Q: What does ML-r²SCAN+rVV10 with HSE06 band edges give for P4/mbm Ta3B2(111) on P42/mmc PtS(101) (remark: this method failed a lab check)?
A: The hole barrier is 0.81 eV.

Q: What does ML-r²SCAN+rVV10 with HSE06 band edges give for an I4/mcm Ta$_{2}$Ni(110)/P4/nmm LaOBr(001) Schottky contact (remark: this method failed a lab check)?
A: The hole barrier is 4.16 eV.

Task: estimate the ML-r²SCAN+rVV10 with HSE06 band edges result for a Pnma Cr$_{3}$C$_{2}$(001)/R$\bar{3}$m CuCrO$_{2}$(1$\bar{1}$02) Schottky contact (remark: this method failed a lab check).
Answer: hole barrier 1.64 eV

Task: estimate the ML-r²SCAN+rVV10 with HSE06 band edges result for P-62m Pd2Si(0001) on Fm-3m BaS(100) (remark: this method failed a lab check).
Answer: hole barrier 2.20 eV

Q: What does ML-r²SCAN+rVV10 with HSE06 band edges give for Fd-3m SrPd2(110) on Fd-3m Ge(110) (remark: this method failed a lab check)?
A: The hole barrier is -0.02 eV.

Task: estimate the ML-r²SCAN+rVV10 with HSE06 band edges result for a Pnma SrRuO$_{3}$(100)/Fm$\bar{3}$m BaF$_{2}$(110) Schottky contact (remark: this method failed a lab check).
Answer: hole barrier 6.06 eV

Task: estimate the ML-r²SCAN+rVV10 with HSE06 band edges result for a Fm$\bar{3}$m Ir(111)/R$\bar{3}$m LaCuO$_{2}$(01$\bar{1}$2) Schottky contact, lattice match 2 (remark: this method failed a lab check).
Answer: hole barrier 1.78 eV

Task: estimate the ML-r²SCAN+rVV10 with HSE06 band edges result for a P6$_{3}$/mmc Zr$_{3}$Al$_{3}$C$_{5}$(0001)/P6$_{3}$mc GaN(0001)B Schottky contact, lattice match 4 (remark: this method failed a lab check).
Answer: hole barrier 2.42 eV

Q: What does ML-r²SCAN+rVV10 with HSE06 band edges give for a Pbam Ti$_{9}$Se$_{2}$(010)/P4/nmm SnO(001) Schottky contact (remark: this method failed a lab check)?
A: The hole barrier is 0.45 eV.

Q: What does ML-r²SCAN+rVV10 with HSE06 band edges give for a Fm$\bar{3}$m Al(110)/Pnma CaZrO$_{3}$(100) Schottky contact (remark: this method failed a lab check)?
A: The hole barrier is 4.54 eV.

Q: What does ML-r²SCAN+rVV10 with HSE06 band edges give for an I4/mmm TaNi$_{2}$(001)/P2$_{1}$3 FeSi(100) Schottky contact (remark: this method failed a lab check)?
A: The hole barrier is 0.65 eV.

Q: What does ML-r²SCAN+rVV10 with HSE06 band edges give for a Cmcm Hf$_{3}$AlN(001)/Pm$\bar{3}$m RbCaF$_{3}$(100) Schottky contact (remark: this method failed a lab check)?
A: The hole barrier is 7.34 eV.

Task: estimate the ML-r²SCAN+rVV10 with HSE06 band edges result for an Im$\bar{3}$m Mo(100)/I$\bar{4}$2d AgGaS$_{2}$(110) Schottky contact (remark: this method failed a lab check).
Answer: hole barrier 1.61 eV

Q: What does ML-r²SCAN+rVV10 with HSE06 band edges give for a Pnma TiSi(110)/Pbam PbZrO$_{3}$(001) Schottky contact (remark: this method failed a lab check)?
A: The hole barrier is 3.07 eV.

Task: estimate the ML-r²SCAN+rVV10 with HSE06 band edges result for a Pnma NiSi(111)/F$\bar{4}$3m TiCoSb(110) Schottky contact (remark: this method failed a lab check).
Answer: hole barrier 0.84 eV

Q: What does ML-r²SCAN+rVV10 with HSE06 band edges give for a P6$_{3}$/mmc Lu(0001)/Cmc2$_{1}$ Si$_{2}$N$_{2}$O(110) Schottky contact (remark: this method failed a lab check)?
A: The hole barrier is 3.79 eV.

Q: What does ML-r²SCAN+rVV10 with HSE06 band edges give for a P4/mmm FePd(100)/F$\bar{4}$3m ZnSe(111)A Schottky contact (remark: this method failed a lab check)?
A: The hole barrier is 1.35 eV.

Task: estimate the ML-r²SCAN+rVV10 with HSE06 band edges result for a Pnnm PtGe$_{2}$(101)/C2/m Ga$_{2}$O$_{3}$(100) Schottky contact (remark: this method failed a lab check).
Answer: hole barrier 3.82 eV

Q: What does ML-r²SCAN+rVV10 with HSE06 band edges give for a Pnma NiSi(001)/Ibam SiSe$_{2}$(110) Schottky contact, lattice match 4 (remark: this method failed a lab check)?
A: The hole barrier is 2.22 eV.

Q: What does ML-r²SCAN+rVV10 with HSE06 band edges give for an Im$\bar{3}$m Ta(110)/4H SiC(10$\bar{1}$0) Schottky contact, lattice match 3 (remark: this method failed a lab check)?
A: The hole barrier is 1.65 eV.

Task: estimate the ML-r²SCAN+rVV10 with HSE06 band edges result for Pm-3m PdCu3(100) on P42/mnm GeO2(110) (remark: this method failed a lab check).
Answer: hole barrier 3.25 eV

Q: What does ML-r²SCAN+rVV10 with HSE06 band edges give for a P4/mmm NbIr(101)/R$\bar{3}$c FeBO$_{3}$(0001) Schottky contact (remark: this method failed a lab check)?
A: The hole barrier is 2.75 eV.

Q: What does ML-r²SCAN+rVV10 with HSE06 band edges give for a P$\bar{3}$m1 Sc$_{2}$C(01$\bar{1}$1)/I4/mcm Ba$_{3}$SiO$_{5}$(110) Schottky contact, lattice match 2 (remark: this method failed a lab check)?
A: The hole barrier is 3.89 eV.

Q: What does ML-r²SCAN+rVV10 with HSE06 band edges give for a P6$_{3}$/mmc Co(0001)/I$\bar{4}$ ZnGa$_{2}$Se$_{4}$(100) Schottky contact (remark: this method failed a lab check)?
A: The hole barrier is 1.09 eV.

Q: What does ML-r²SCAN+rVV10 with HSE06 band edges give for Fm-3m Au(111) on Pnma SrCaGe(100) (remark: this method failed a lab check)?
A: The hole barrier is 0.18 eV.

Task: estimate the ML-r²SCAN+rVV10 with HSE06 band edges result for Fm-3m Ag(111) on Pbcn BiVO4(010) (remark: this method failed a lab check).
Answer: hole barrier 3.23 eV

Task: estimate the ML-r²SCAN+rVV10 with HSE06 band edges result for a Fm$\bar{3}$m Co(111)/F$\bar{4}$3m ZnS(111)B Schottky contact, lattice match 3 (remark: this method failed a lab check).
Answer: hole barrier 1.67 eV

Q: What does ML-r²SCAN+rVV10 with HSE06 band edges give for a P6$_{3}$/mmc Ho(0001)/R$\bar{3}$m Bi$_{2}$Te$_{3}$(0001) Schottky contact (remark: this method failed a lab check; 4f levels left out)?
A: The hole barrier is 0.79 eV.

Q: What does ML-r²SCAN+rVV10 with HSE06 band edges give for I4/mmm In(101) on Fm-3m CdO(100), fit 2 (remark: this method failed a lab check)?
A: The hole barrier is 1.96 eV.

Task: estimate the ML-r²SCAN+rVV10 with HSE06 band edges result for a Fm$\bar{3}$m Co(111)/P4$_{2}$/mnm TiO$_{2}$(101) Schottky contact (remark: this method failed a lab check).
Answer: hole barrier 2.72 eV

Task: estimate the ML-r²SCAN+rVV10 with HSE06 band edges result for a Fm$\bar{3}$m TiC(100)/Pm$\bar{3}$m BaSnO$_{3}$(110) Schottky contact, lattice match 3 (remark: this method failed a lab check).
Answer: hole barrier 3.01 eV

Q: What does ML-r²SCAN+rVV10 with HSE06 band edges give for a P$\bar{3}$1c Ti$_{3}$O(0001)/P4$_{2}$/mnm TiO$_{2}$(101) Schottky contact (remark: this method failed a lab check)?
A: The hole barrier is 2.96 eV.